Throughout this document, values are a machine-learned model's estimates of what the named functional would produce, not calculations or measurements. Some random noise has been added.

If you need the segregation energy (minimum dopant energy over interface sites minus its energy within the semiconductor) for C occupying one Si site at the interface that Si(110) forms with Nb3Ga2 (remark: an idealized interface), ML-r2SCAN gives about -0.4 eV.
Note on the nearest-neighbour pair of a single Pt atom replacing Si and one Cl atom in an interstitial position in Si2N2O (Cmc21) (remark: all defects neutral): binding energy with ML-HSE06 is about 3.01 eV.
Result for interstitial Hf where Cr meets Si(001) (remark: an idealized interface), ML-r2SCAN level, bulk-to-interface segregation energy: -3.4 eV.
When the interface between CuPd(110) and GeO2(110) (rutile structure) containing F at 1.9 atoms per nm² (remark: this method failed a lab check: a work of adhesion's change between two substrates) is treated with ML-r2SCAN+rVV10, the relaxed film-substrate work of separation is 1.5 J/m².
Question: For the Ti(0001)/Ti-ended Ti5Si3(10-11) (Mn5Si3 structure) stack with 0.82 ML of S between the layers (remark: this method has passed no lab check, and failed one on pairs that react), what is the relaxed separation work (lower of the values for leaving the impurity on the film or on the substrate) in ML-r2SCAN+rVV10? Answer: 2.1 J/m2.
Here the complex binding energy (sum of the two neutral formation energies minus that of the neutral pair) for the nearest-neighbour pair of an interstitial Fe atom and the Ta_Ge substitutional defect in SiGe, ordered as zinc blende (the real alloy is random) is given by ML-HSE06 as 1.2 eV.
If you need the pairwise binding energy for an interstitial Cr atom directly beside one Li atom in place of a host Zr atom in ZrO2 (remark: all defects neutral), ML-HSE06 gives about 7.6 eV.
For the neutral-state binding energy for the Co_i defect in the first coordination shell of substitutional Zr in silicon, the ML-HSE06 value is 1.2 eV.
Using ML-r2SCAN, we find that the impurity-modified work of separation for an interface holding 5.8 Zr atoms per square nanometre between Al3Sc(111) and Ti-ended aluminium diboride-type TiB2(0001) (remark: not checked against measurements) is 3.4 J/m2.
With the ML-HSE06 functional, the neutral-interstitial binding energy for S at an interstitial site bound to a vacancy decorated with four As on adjacent substitutional sites in Ge works out to about 0.99 eV.
